Values estimated by a neural network for known or invented materials:

With ML-r2SCAN, we obtain for In5Si6Ag13Ir12 (P-3m1) a resistivity times mean free path along worst axis of 39.8 ×10⁻¹⁶ Ω m². With ML-r2SCAN, we obtain for hexagonal Zr3Mn2In3 (P-62m, hexagonal) a resistivity times mean free path along worst axis of 35.3 ×10⁻¹⁶ Ω m². With ML-r2SCAN, we obtain for orthorhombic La2ZnGe3 (Pmm2, orthorhombic) a resistivity times mean free path along worst axis of 36.8 ×10⁻¹⁶ Ω m². Calculations on KPt2Te2 (I4/mmm) with ML-r2SCAN yield a resistivity times mean free path along worst axis of 58 ×10⁻¹⁶ Ω m². Calculations on orthorhombic Cr5Rh6Ge (Immm, orthorhombic) with ML-r2SCAN yield a resistivity times mean free path along worst axis of 23.6 ×10⁻¹⁶ Ω m². With ML-r2SCAN, we obtain for YRh2Si2 (I4/mmm) a resistivity times mean free path along worst axis of 18.8 ×10⁻¹⁶ Ω m². Calculations on tetragonal Hf2Pd4Zn3Ge (P-4m2, tetragonal) with ML-r2SCAN yield a resistivity times mean free path along worst axis of 26.3 ×10⁻¹⁶ Ω m². Calculations on monoclinic Mn2Ni6Sn5Ru2 (P2/m, monoclinic) with ML-r2SCAN yield a resistivity times mean free path along worst axis of 35.8 ×10⁻¹⁶ Ω m². With ML-r2SCAN, we obtain for Ca2PdAl6 (P-3m1) a resistivity times mean free path along worst axis of 17.0 ×10⁻¹⁶ Ω m². Calculations on orthorhombic YZn2Al3 (Cmcm, orthorhombic) with ML-r2SCAN yield a resistivity times mean free path along worst axis of 25.5 ×10⁻¹⁶ Ω m². With ML-r2SCAN, we obtain for monoclinic Ru2NiIr3Si4 (Cm, monoclinic) a resistivity times mean free path along worst axis of 28.7 ×10⁻¹⁶ Ω m². With ML-r2SCAN, we obtain for monoclinic Ni2CuSi2 (C2/m, monoclinic) a resistivity times mean free path along worst axis of 17.9 ×10⁻¹⁶ Ω m². Calculations on orthorhombic Ni5Al2 (Ibam, orthorhombic) with ML-r2SCAN yield a resistivity times mean free path along worst axis of 16.6 ×10⁻¹⁶ Ω m². Calculations on Nb2V4Cu2Sb9Au (Pmmm) with ML-r2SCAN yield a resistivity times mean free path along worst axis of 67 ×10⁻¹⁶ Ω m². With ML-r2SCAN, we obtain for tetragonal CeIr9Si4 (I4/mcm, tetragonal) a resistivity times mean free path along worst axis of 39.8 ×10⁻¹⁶ Ω m². Calculations on hexagonal Ba4Zn3Au5 (P-6m2, hexagonal) with ML-r2SCAN yield a resistivity times mean free path along worst axis of 27.7 ×10⁻¹⁶ Ω m². Calculations on Ca4Ag (I-42d) with ML-r2SCAN yield a resistivity times mean free path along worst axis of 22.9 ×10⁻¹⁶ Ω m². Calculations on monoclinic Sc8PtCu2 (C2/m, monoclinic) with ML-r2SCAN yield a resistivity times mean free path along worst axis of 70 ×10⁻¹⁶ Ω m². With ML-r2SCAN, we obtain for hexagonal Hf4AlSnN2 (P-6m2, hexagonal) a resistivity times mean free path along worst axis of 34.2 ×10⁻¹⁶ Ω m². Calculations on monoclinic Mg3In3Al (C2/m, monoclinic) with ML-r2SCAN yield a resistivity times mean free path along worst axis of 18.5 ×10⁻¹⁶ Ω m². Calculations on hexagonal WFeAl2 (P-6m2, hexagonal) with ML-r2SCAN yield a resistivity times mean free path along worst axis of 30.8 ×10⁻¹⁶ Ω m². With ML-r2SCAN, we obtain for orthorhombic In5AuZn6 (Immm, orthorhombic) a resistivity times mean free path along worst axis of 11.5 ×10⁻¹⁶ Ω m². With ML-r2SCAN, we obtain for Ba2AgPt4Sb3 (P-4m2) a resistivity times mean free path along worst axis of 35.8 ×10⁻¹⁶ Ω m². With ML-r2SCAN, we obtain for orthorhombic Mg3Pt2Ra9 (Immm, orthorhombic) a resistivity times mean free path along worst axis of 57 ×10⁻¹⁶ Ω m².